Machine-learning estimates, not calculations

| crystal | case | theory | remark | result |
|---|---|---|---|---|
| θ-Al2O3 | N_O substitution next to Zn at an Al site | surrogate HSE06 | shallow levels aren't counted | -1/-2 level, VBM-referenced 3.59 eV |
| wurtzite AlN | B substituting for Al and Re occupying one Al site side by side | estimated HSE06 | shallow levels aren't counted | position of the +3/+2 level above the VBM 0.62 eV |
| baddeleyite-type HfO2 | Nb on Hf's site next to interstitial C | surrogate HSE06 | shallow levels aren't counted | +1/-1 thermodynamic level (from VBM) 3.17 eV |
| fluorite CaF2 | S_F-Ti_Ca pair | ML-HSE06 | shallow levels aren't counted | thermodynamic 0/-1 level above the valence band 7.16 eV |